Machine-learning estimates, not calculations

## monoclinic HfO2, B on the Hf site beside an Ag_Hf substitution
ML-HSE06 results
remark: shallow levels aren't counted
transition level above valence band (-2/-3): 2.12 eV

## fluorite CeO2, first-neighbour pair formed by an extra C atom between lattice sites and Nb at a site normally held by Ce
estimated HSE06 results
binding energy (positive if they attract) (Nb_Ce(+1) + C_i(0) → Nb_Ce–C_i(+1)): 1.34 eV